Machine-learning estimates, not calculations

YPt₃(111) grown on PtCoO₂(0001) by ML-estimated r²SCAN+rVV10 => work per unit area to separate the interface into two free surfaces 5.02 J m-2
cubic SrZrO₃(100) grown on AlAs(100) by ML-estimated r²SCAN+rVV10 => work per unit area to separate the interface into two free surfaces 1.88 J m-2
NiSi₂(111) grown on CrB(111) by ML-estimated r²SCAN+rVV10 => work per unit area to separate the interface into two free surfaces 2.94 J m-2
LiCoO₂(0001) grown on KLaTe₂(0001) by ML-estimated r²SCAN+rVV10 => work per unit area to separate the interface into two free surfaces 0.86 J m-2
P21/c NdSe2(100) on F-43m InAs(100) by ML-estimated r²SCAN+rVV10 => work per unit area to separate the interface into two free surfaces 0.83 J m-2
Cmcm TiSi2(001) on P63/mmc Co(0001) by ML-estimated r²SCAN+rVV10 => work per unit area to separate the interface into two free surfaces 3.99 J m-2
Rh(100) grown on InF₃(10-14) by ML-estimated r²SCAN+rVV10 (remark: this method failed a lab check: work of separation) => work per unit area to separate the interface into two free surfaces 1.34 J m-2
P63/mmc Be(10-11) on Cmc21 BaMgF4(010) by ML-estimated r²SCAN+rVV10 (remark: this method failed a lab check: work of separation) => work per unit area to separate the interface into two free surfaces 0.58 J m-2
Cu₂CdSnS₄(001) grown on GaAs(100) by ML-estimated r²SCAN+rVV10 => work per unit area to separate the interface into two free surfaces 0.92 J m-2
KZnF₃(110) grown on CaF₂(110) by ML-estimated r²SCAN+rVV10 => work per unit area to separate the interface into two free surfaces 0.83 J m-2
Pm-3m RuAl(110) on P63/mmc Zr3Al3C5(0001) by ML-estimated r²SCAN+rVV10 => work per unit area to separate the interface into two free surfaces 3.48 J m-2
RuB₂(001) grown on Si(110) by ML-estimated r²SCAN+rVV10 (remark: this method failed a lab check: work of separation) => work per unit area to separate the interface into two free surfaces 3.23 J m-2
Cd(0001)/MgF₂(101) interface by ML-estimated r²SCAN+rVV10 (remark: this method failed a lab check: a work of adhesion's change between two substrates) => reversible work per unit area to separate the interface into two free surfaces 0.3 J m-2
P4/nmm Ba2OTe(001) on I23 Bi12SiO20(100) by ML-estimated r²SCAN+rVV10 => work per unit area to separate the interface into two free surfaces 0.62 J m-2
monoclinic MoO₂(10-1) grown on InGaO₃(0001) by ML-estimated r²SCAN+rVV10 (remark: this method failed a lab check: work of separation) => work per unit area to separate the interface into two free surfaces 1.65 J m-2
C2/m Ni3Sn4(100) on R-3m RbTmO2(10-11) by ML-estimated r²SCAN+rVV10 (remark: this method failed a lab check: work of separation) => work per unit area to separate the interface into two free surfaces 1.19 J m-2